According to ML-DFT-r2SCAN, WSr2O4S (P2, monoclinic) (at T = 300 K) has an isotope-pure lattice thermal conductivity (LTC) of 2.0 W/m·K.